Estimated by a model fitted to DFT

Ni3Sn4(001) (C2/m) covered by NbO(100) (Pm-3m) / ML-predicted r2SCAN+rVV10 / work of separation per unit area 2.9 J/m²